Estimates for ideal, clean interfaces

FeNi3(100) [Pm-3m] grown on Sr2ZnN2(001) [I4/mmm] | ML-r2SCAN+rVV10 (remark: this method failed a lab check: work of separation) | work of separation: 1.01 J/m²
thulium(10-10) [P63/mmc] grown on hafnium tritelluride (001) [P21/m] | ML-r2SCAN+rVV10 | work of separation: 2.14 J/m²
Y2BiO2(101) [I4/mmm] grown on AlTi4N3(0001) [P63/mmc] | ML-r2SCAN+rVV10 | work of separation: 2.32 J/m²
Zr3Si(100) [P42/n] grown on magnesium(0001) [P63/mmc] | ML-r2SCAN+rVV10 | work of separation: 2.06 J/m²
titanium silicon carbide (0001) [P63/mmc] grown on magnesium hydride (101) [P42/mnm] | ML-r2SCAN+rVV10 (remark: this method failed a lab check: work of separation) | work of separation: 2.74 J/m²
yttrium(0001) on a cobalt disilicide (111) (fluorite structure) substrate | ML-r2SCAN+rVV10 (remark: this method has passed no lab check, and failed one on pairs that react) | work of separation: 3.89 J/m²
pentatantalum trisilicide (110) [I4/mcm] grown on titanium trialuminide (101) [I4/mmm] | ML-r2SCAN+rVV10 | work of separation: 4.53 J/m²
Co2Al9(101) [P21/c] grown on RbDyO2(0001) [R-3m] | ML-r2SCAN+rVV10 (remark: this method failed a lab check: work of separation) | work of separation: 0.39 J/m²
lithium hydroxide (001) [P4/nmm] grown on barium selenide (100) [Fm-3m] | ML-r2SCAN+rVV10 | work of separation: 0.44 J/m²
YNi2(100) [Fd-3m] grown on zirconium carbide (100) [Fm-3m] | ML-r2SCAN+rVV10 | work of separation: 2.62 J/m²
copper dialuminide (101) [I4/mcm] grown on zirconium disilicide (021) [Cmcm] | ML-r2SCAN+rVV10 | work of separation: 2.29 J/m²
TiAlN2(110) [P4/mmm] [rock salt (100)] grown on gallium oxide (100) [C2/m] | ML-r2SCAN+rVV10 (remark: this method failed a lab check: work of separation) | work of separation: 2.89 J/m²